A fitted model's guesses (not simulated directly).

When the (010) surface of LaY2Fe (Pnma) is calculated with an ML model of the study of adsorption in HSE06+D4 (starting from r2SCAN+rVV10's structures), the CO adsorption energy (HSE06+D4) is -2.90 eV.
We ran an ML model of the study of adsorption in HSE06+D4 (starting from r2SCAN+rVV10's structures) on Cu2Ta8O21(001) surface (C2/m) and found that its S adsorption energy (HSE06+D4) is 0.12 eV.
We ran an ML model of the study of adsorption in HSE06+D4 (starting from r2SCAN's structures) on WPd14Cu(111) surface (P4/mmm) and found that its CO adsorption energy (HSE06+D4) is -2.22 eV.
When Pt4Fe3(10-11) surface (P6/mmm) is calculated with an ML model of the study of adsorption in HSE06+D4 (starting from r2SCAN's structures), the H adsorption energy (HSE06+D4) is -0.72 eV.